ML-r²SCAN+U shifted to the HSE06 gap predicts that triclinic BaTi8O16 (P1, no. 1) has a refractive index at long wavelengths of 2.43.

ML-r²SCAN+rVV10 shifted to the HSE06 gap gives trigonal KSrTlCl6 (P312, no. 149) a refractive index at long wavelengths of 1.71.

ML-r²SCAN+rVV10 shifted to the HSE06 gap gives triclinic B2H8N4O4Se (P-1, no. 2) a refractive index at long wavelengths of 1.64.

ML-r²SCAN shifted to the HSE06 gap predicts that monoclinic Rb2ZrBrO6 (C2/m, no. 12) has a refractive index at long wavelengths of 1.91.

ML-r²SCAN+rVV10 shifted to the HSE06 gap gives monoclinic Ca6RhP2Cl3 (C2/m, no. 12) a refractive index at long wavelengths of 2.53.

ML-r²SCAN shifted to the HSE06 gap+SOC gives monoclinic KBiSnTe3 (P2_1/m, no. 11) a refractive index at long wavelengths of 3.82.

ML-r²SCAN shifted to the HSE06 gap+SOC predicts that tetragonal RbPbBrCl2 (P4/mbm, no. 127) has a refractive index at long wavelengths of 2.01.

ML-r²SCAN+rVV10 shifted to the HSE06 gap gives triclinic C34H26Co2Cl8O10 (P-1, no. 2) a refractive index at long wavelengths of 1.80.

ML-r²SCAN+rVV10 shifted to the HSE06 gap gives tetragonal CsS2 (I-42d, no. 122) a refractive index at long wavelengths of 1.93.

ML-r²SCAN+rVV10 shifted to the HSE06 gap gives Cs4Li2PuTe5Se2 (Cmc21) a refractive index at long wavelengths of 2.67.

ML-r²SCAN+rVV10 shifted to the HSE06 gap gives monoclinic C4H8N2O6U (C2/c, no. 15) a refractive index at long wavelengths of 1.72.

ML-r²SCAN shifted to the HSE06 gap gives monoclinic Cu2Nb2O7 (C2/c, no. 15) a refractive index at long wavelengths of 2.05.

ML-r²SCAN shifted to the HSE06 gap predicts that monoclinic Rb5U2Te4F9 (C2/c, no. 15) has a refractive index at long wavelengths of 2.18.

ML-r²SCAN shifted to the HSE06 gap gives cubic Ca4Fe6O12S (I-43m, no. 217) a refractive index at long wavelengths of 1.84.

ML-r²SCAN+rVV10 shifted to the HSE06 gap gives rhombohedral strontium orthophosphate (Sr3(PO4)2) (R-3m, no. 166) a refractive index at long wavelengths of 1.71.

ML-r²SCAN+rVV10 shifted to the HSE06 gap gives orthorhombic Mg2LaGaTe5 (Cmc2_1, no. 36) a refractive index at long wavelengths of 2.90.

ML-r²SCAN+rVV10 shifted to the HSE06 gap predicts that monoclinic C10H12Cl2N2Pd (C2/c, no. 15) has a refractive index at long wavelengths of 1.79.

ML-r²SCAN+rVV10 shifted to the HSE06 gap predicts that KPbF3 (Cmcm) has a refractive index at long wavelengths of 1.66.

ML-r²SCAN+U+rVV10 shifted to the HSE06 gap predicts that tetragonal molybdenum tetrafluoride (MoF4) (P4_2/mnm, no. 136) has a refractive index at long wavelengths of 1.69.

ML-r²SCAN+rVV10 shifted to the HSE06 gap predicts that triclinic Cd2Ga5Cu5Te10S4 (P-1, no. 2) has a refractive index at long wavelengths of 3.05.

ML-r²SCAN+rVV10 shifted to the HSE06 gap predicts that triclinic BaSr6SiGeTe10 (P1, no. 1) has a refractive index at long wavelengths of 2.59.

ML-r²SCAN shifted to the HSE06 gap predicts that monoclinic Tb4Sb2S3 (C2/m, no. 12) has a refractive index at long wavelengths of 3.26.

ML-r²SCAN shifted to the HSE06 gap predicts that trigonal GaTaTiO6 (P-31c, no. 163) has a refractive index at long wavelengths of 2.23.

ML-r²SCAN shifted to the HSE06 gap gives Ag3PdF6 (P21/c) a refractive index at long wavelengths of 2.21.